Estimates for ideal, clean interfaces

ML-estimated r2SCAN+rVV10 predicts that Cd(0001) on GaN(11−20) (wurtzite structure) (remark: this method failed its lab check) has a work of separation of 1 J m-2.

ML-estimated r2SCAN+rVV10 predicts that YSi(111) (Cmcm)/Rh2P(111) (Fm-3m) has a work of separation of 2.9 J m-2.